# Predictions of a model fitted to DFT for known or invented materials

[ML-r2SCAN+D4] AcP (P63/mmc, hexagonal), temperature: 300: isotropic average of the lattice thermal conductivity tensor at 300 K without isotopic disorder (phonon Boltzmann equation, r2SCAN meta-GGA) = 9 W m⁻¹ K⁻¹
[ML-r2SCAN+rVV10] amorphous (Ga2O3)0.258(SnO2)0.415(ZnO)0.327 (remark: a learned potential made the glass): elastic modulus (E) = 118 GPa
[an ML model of a learned potential] amorphous (SiO2)0.652(MgO)0.261(Ta2O5)0.087: density (d) = 3.3 g/cc
[ML-r2SCAN+U] Ca8Te3MoO20 (C2/c, monoclinic): bulk modulus K = 115 GPa
[ML-r²SCAN] (010)-oriented Ni4P surface (Cmmm, orthorhombic): workfunction = 4.9 eV
[ML-r2SCANh] Li7BiO6 (R3, rhombohedral): predicted bandgap = 3.6 eV
[ML-r²SCAN] Ti5Si3/InGaAs2(110) interface: interface energy E_int = 0.6 J m-2
[an ML model of the study of adsorption in HSE06+D4 (starting from r2SCAN+rVV10's structures)] Pd3AgBi2O6 (R-3), (11-20) surface: ΔE_ads of S (HSE06-D4) = -0.4 eV
[ML-r²SCAN] Ca2Au3Zn2 (C2/m, monoclinic): modulus of elasticity in shear = 21 GPa
[ML-r2SCAN+rVV10 with HSE06 band edges] cubic Fe(100) on anti-Ruddlesden–Popper Ca4Bi2O(001) (remark: this method failed a lab check): n-type Schottky barrier height = 0.3 eV
[ML-r²SCAN] Li2ZnNb4O12 (P1): formation energy from the elements = -2.7 eV per atom
[ML-r2SCAN+rVV10] CuAu(101)/VN(001) (rock salt type) (remark: this method failed a lab check): interfacial cleavage energy = 1.6 J m-2
[ML-r²SCAN] Y2Ru2Al (Immm), (112) surface: surface energy = 1.4 J m-2
[ML-r2SCAN+rVV10] MoPd2P3 (P-6m2, hexagonal): predicted bandgap = 0.0 eV
[ML-r2SCAN+rVV10] C12H19N3O5 (C2, monoclinic): effective mass (holes) = 10 m_e
[ML-r²SCAN] (103)-oriented CaGaN surface (P4/nmm, tetragonal): workfunction = 3.3 eV
[ML-r²SCAN] (100)-oriented TiNbRu2 surface (I-4, tetragonal): workfunction = 4.1 eV
[ML-r2SCAN+rVV10 with HSE06 band edges] cubic ZnS(110) grown on cubic Rb2TeCl6(100): VBO (ZnS relative to Rb2TeCl6) = 0.5 eV
[ML-r2SCAN+U] SrBeVNiO6 (P4/nmm, tetragonal), 300 K: monoisotopic lattice thermal conductivity = 6 W m⁻¹ K⁻¹
[ML-r2SCAN+rVV10 with HSE06 band edges] cubic YSe(100) on 4H SiC(10-10) (remark: this method failed a lab check): n-type Schottky barrier height = 1.9 eV
[ML-r²SCAN] Zr6Cr7 (C2/m): modulus of elasticity in shear = 40 GPa
[ML-r2SCAN with HSE06 band edges] Hf2Pd on 3C-SiC(110) (remark: this method failed a lab check): n-type Schottky barrier height = 0.4 eV
[ML-r²SCAN] Y4Al8Cu3Ni3 (R-3m, rhombohedral): predicted bandgap = 0.0 eV
[ML-r2SCAN+rVV10] (101)-oriented Y4As2Se3 surface (Cc, monoclinic), from the bulk band edges: IP = 4.7 eV